At the ML-r2SCAN+rVV10 with HSE06 band edges level, a film of Cr(110) on RbBr(100) (remark: this method failed a lab check) shows an electron barrier of 0.96 eV.
According to ML-r2SCAN+rVV10 with HSE06 band edges, a film of NiSi(111) on trigonal Si<sub>3</sub>N<sub>4</sub>(10-10) (remark: this method failed a lab check) has an electron barrier of 4.12 eV.
At the ML-r2SCAN+rVV10 with HSE06 band edges level, a film of TiSi<sub>2</sub>(010) (Cmcm) on V<sub>2</sub>O<sub>5</sub>(001) (remark: this method failed a lab check) shows an electron barrier of 0.24 eV.
At the ML-r2SCAN+rVV10 with HSE06 band edges level, a film of Bi<sub>2</sub>Ru<sub>2</sub>O<sub>7</sub>(111) on RbDyS<sub>2</sub>(0001), lattice match 2 (remark: this method failed a lab check; 4f levels left out) shows an electron barrier of 2.85 eV.
At the ML-r2SCAN+rVV10 with HSE06 band edges level, a film of NbRu(111) on Ba<sub>2</sub>ZrS<sub>4</sub>(001) (remark: this method failed a lab check) shows an electron barrier of -0.84 eV.
According to ML-r2SCAN+rVV10 with HSE06 band edges, a film of Hf<sub>5</sub>Si<sub>3</sub>(10-10) on CdGeAs<sub>2</sub>(100) (remark: this method failed a lab check) has an electron barrier of 0.12 eV.
At the ML-r2SCAN+rVV10 with HSE06 band edges level, a film of TiIr<sub>3</sub>(110) on Si<sub>2</sub>N<sub>2</sub>O(100) (remark: this method failed a lab check) shows an electron barrier of 4.08 eV.
According to ML-r2SCAN+rVV10 with HSE06 band edges, a film of β-MoTe<sub>2</sub>(001) on Ag<sub>2</sub>GeS<sub>3</sub>(110) (remark: this method failed a lab check) has an electron barrier of 0.67 eV.
According to ML-r2SCAN+rVV10 with HSE06 band edges, a film of NbSe<sub>3</sub>(10-1) on cubic ZnS(110) (remark: this method failed a lab check) has an electron barrier of 1.85 eV.
According to ML-r2SCAN+rVV10 with HSE06 band edges, P63/mmc PtSb(10-10) on Pnma GeSe(100) (remark: this method failed a lab check) has an electron barrier of 0.90 eV.
At the ML-r2SCAN+rVV10 with HSE06 band edges level, a film of VNi<sub>3</sub>(001) on Cu<sub>2</sub>ZnSiS<sub>4</sub>(010) (remark: this method failed a lab check) shows an electron barrier of 1.40 eV.
According to ML-r2SCAN+rVV10 with HSE06 band edges, a film of PrPt<sub>2</sub>(110) on CdF<sub>2</sub>(111) (remark: this method failed a lab check; 4f levels left out) has an electron barrier of 0.17 eV.
According to ML-r2SCAN+rVV10 with HSE06 band edges, a film of Au(111) on cubic CdSe(100) (remark: this method failed a lab check) has an electron barrier of 0.40 eV.
At the ML-r2SCAN+rVV10 with HSE06 band edges level, a film of Ga(100) on Te(10-10) (remark: this method failed a lab check) shows an electron barrier of 0.30 eV.
At the ML-r2SCAN+rVV10 with HSE06 band edges level, Fddd TiGe2(111) on P-6m2 GaSe(0001) (remark: this method failed a lab check) shows an electron barrier of 0.73 eV.
At the ML-r2SCAN+rVV10 with HSE06 band edges level, a film of MnPd(110) on HgF<sub>2</sub>(100) (remark: this method failed a lab check) shows an electron barrier of 0.11 eV.
According to ML-r2SCAN+rVV10 with HSE06 band edges, a film of LuRh<sub>2</sub>(110) on MgGeN<sub>2</sub>(010) (remark: this method failed a lab check) has an electron barrier of 1.81 eV.
At the ML-r2SCAN+rVV10 with HSE06 band edges level, a film of TaB(010) on BaSiO<sub>3</sub>(001) (remark: this method failed a lab check) shows an electron barrier of 0.86 eV.
According to ML-r2SCAN+rVV10 with HSE06 band edges, a film of In(101) on Cu<sub>3</sub>NbS<sub>4</sub>(100) (remark: this method failed a lab check) has an electron barrier of 0.79 eV.
According to ML-r2SCAN+rVV10 with HSE06 band edges, a film of Zr(0001) on BaSiO<sub>3</sub>(001) (remark: this method failed a lab check) has an electron barrier of 1.02 eV.
At the ML-r2SCAN+rVV10 with HSE06 band edges level, a film of AlB2-type YSi<sub>2</sub>(10-11) on MgCN<sub>2</sub>(01-12) (remark: this method failed a lab check) shows an electron barrier of 2.22 eV.
At the ML-r2SCAN+rVV10 with HSE06 band edges level, a film of LaTe(100) on CaTe(100) (remark: this method failed a lab check) shows an electron barrier of 0.24 eV.
At the ML-r2SCAN+rVV10 with HSE06 band edges level, a film of Ta<sub>2</sub>C(0001) on PbS(110) (remark: this method failed a lab check) shows an electron barrier of -0.14 eV.
At the ML-r2SCAN+rVV10 with HSE06 band edges level, P21/m MoTe2(001) on R-3m RbSmSe2(10-14), fit 2 (remark: this method failed a lab check; 4f levels left out) shows an electron barrier of 1.99 eV.